# Surrogate-model predictions for materials that may not exist (not first-principles results)

Formula	Space group	Method	Remark	Result
Na2Si4O9	P63/m	ML-r²SCAN	-	Debye temperature θ_D from the average phonon frequency 968 K
WSnNiTa	I-4m2, no. 119	ML-r²SCAN	-	L* value 77
CeOBr	Pmmn	ML-r2SCAN + SOC	-	CB spin splitting 0 meV
Pt12Ga3Sb	P4/mmm, no. 123	ML-r²SCAN	-	mean interband ε″ (800–2500 nm) 26
La9Al8Ga4Cu12	I-43m, no. 217	ML-r²SCAN	probably metallic, and in good metals electrons carry most of the heat	theoretical minimum κ_L 0.68 W m⁻¹ K⁻¹
AcTa7O19	P-6c2	ML-r2SCAN shifted to the HSE06 gap	-	Abbe value 28
LiRuAl4	Pmma, no. 51	ML-r²SCAN	-	imaginary part of the dielectric constant due to interband transitions at 5 eV 10
Mg5Zn5PoTeS8	I-4m2, no. 119	ML-DD-r2SCANH with spin-orbit coupling	-	E_g^dir − E_g (DD-r2SCANH) 0.00 eV